Estimates, from a fitted model

Assume the ML-estimated thermal conductivity of Li₃Al₇Zn₂Se₁₄ is 4.21 W/(m K).

Assume the ML-estimated lattice constant a of Zn₁₀SnB₈Rh₁₇.₁Ir₀.₉ (P4/mbm) is 7.44 Å.

Assume the ML-estimated melting point of Gd₂.₉₇Nd₀.₀₃Al₅S₁₂ is 1500 kelvin.

Assume the ML-estimated band gap energy of Ga₃InCuSe₇ is 1.52 electronvolts.

Assume the ML-estimated highest zone-centre phonon frequency of Na₃TaO₈ is 898 cm^-1.

Assume the ML-estimated atomic volume of Rb₃IO₅ is 19.56 Å³.

Assume the ML-estimated index of refraction of SrFeCl5 is 1.84.

Assume the ML-estimated Debye temperature Θ_D of YbTiRh is 192 K.